Calculated results with some random noise added

When the Mg-Nb pair (Mg(Hf)–Nb(Hf)) in monoclinic hafnium(IV) oxide is calculated with approximate HSE06 hybrid DFT, the trap depth Ec − Et (2−/−) is 1.47 eV.
We ran approximate HSE06 hybrid DFT on Si on Al's site next to Si on Al's site in θ-Al2O3 [C2/m] and found that its binding energy Eb (Si(Al)[+] + Si(Al)[+] -> (Si(Al)-Si(Al))[2+], energy cost of separating the pair) is -0.84 eV.
When the Ga-vacancy pair (Ga(Al)–V(Al)) in aluminium nitride is calculated with approximate HSE06 hybrid DFT (remark: Ga_Al–v_Al can rearrange into a lower defect), the trap depth Ec − Et (3−/2−) is 2.34 eV.
We ran approximate HSE06 hybrid DFT on S on C's site next to vanadium (V, which isn't a vacancy) on Si's site in 4H-SiC [P63mc] and found that its binding energy Eb (S(C)[2+] + vanadium(Si)[+] -> (S(C)-vanadium(Si))[3+], energy cost of separating the pair) is -0.56 eV.
When Y on La's site next to Y on La's site in hexagonal La2O3 [P-3m1] is calculated with approximate HSE06 hybrid DFT (remark: a level of Y_La(-1) may be missing), the binding energy Eb (Y(La)[−] + Y(La)[0] -> (Y(La)-Y(La))[−], energy cost of separating the pair) is -0.06 eV.
When H diffusing interstitially in aluminium arsenide (q = -1) is calculated with approximate r2SCAN meta-GGA, the migration barrier for 3D percolation is 0.8 eV.
We ran approximate HSE06 hybrid DFT on La diffusing interstitially in zinc monoselenide (q = +3) and found that its migration barrier for 3D percolation is 0.68 eV.
We ran approximate r2SCAN meta-GGA on diffusion of O-site S via O vacancies in zirconium(IV) silicate [I41/amd, #141] (zircon-type, q = 0) (remark: At the highest saddle the closed shell isn't the lowest electronic state) and found that its migration barrier for 3D percolation is 3.85 eV.
We ran approximate HSE06 hybrid DFT on the Be-vacancy pair (Be(Ga)–V(Ga)) in CuAu-I ordered As2GaIn (long-range-ordered alloy) (remark: Be_Ga–v_Ga(0) can rearrange into a lower defect; the host may rearrange around Be_Ga–v_Ga(0); Be_Ga–v_Ga can rearrange into a lower defect; v_Ga can rearrange into a lower defect) and found that its binding energy Eb (neutral pair from neutral constituents, energy cost of separating the pair) is 0.38 eV.
When Al on Mg's site next to a vacancy of Mg in MgO [Fm-3m] is calculated with approximate HSE06 hybrid DFT, the binding energy Eb (Fermi level in the middle of the gap, energy cost of separating the pair) is 0.72 eV.
When the Mg-N pair (Mg(Zr)–N(O)) in monoclinic zirconium(IV) oxide [P21/c, #14] is calculated with approximate HSE06 hybrid DFT, the binding energy Eb (neutral pair from neutral constituents, energy cost of separating the pair) is 2.94 eV.
When a C-for-B substitution in hexagonal boron nitride is calculated with approximate HSE06 hybrid DFT, the acceptor ionization energy (−/0) is 5.65 eV.
When F migration by the vacancy mechanism in TiO2 [I41/amd] (anatase, on O's site, paired with a vacancy of O, charge +3) is calculated with approximate r2SCAN meta-GGA (remark: The guest and the vacancy have formal charges of one sign, so they may repel, and be kept together only by the definition; The lowest form's or the saddle's largest moves, in the smaller cell and then in HSE06, add up to over 0.8 Å, so HSE06's value is less sure), the migration barrier for 3D percolation is 1.68 eV.
We ran approximate HSE06 hybrid DFT on the N-vacancy pair (N(O)–V(In)) in bixbyite diindium trioxide [Ia-3, #206] and found that its binding energy Eb (N(O)[4+] + V(In)[0] -> (N(O)-V(In))[4+], energy cost of separating the pair) is 4.94 eV.
We ran approximate r2SCAN meta-GGA on Mn diffusing interstitially in tungsten(IV) selenide [P63/mmc, #194] (bulk 2H, q = +2, unpaired electrons: 5) and found that its Em in the (0 0 1) plane is 0.35 eV.
We ran approximate HSE06 hybrid DFT on the F-Mg pair (F(O)–Mg(Ga)) in β-gallium sesquioxide and found that its binding energy Eb (neutral pair from neutral constituents, energy cost of separating the pair) is 4.39 eV.